glassy Si0.73La0.27OxNy (N/(N+O) = 0.13) by an ML model of a learned potential => volumetric mass density 3.6 g/cm3
NaV3O8 in P21/c, (1 0 0) slab, from the bulk band edges by ML-HSE06 => IP 8.8 eV
Tm2ZnB4O10 in P-1 by ML-r2SCAN and HSE06 => static εr 10
RbHfF5 in Cmce, Ta_Hf center by ML-r2SCAN with HSE06 band edges (remark: further charges may be stable) => E(0/-1) - E_VBM 8.4 eV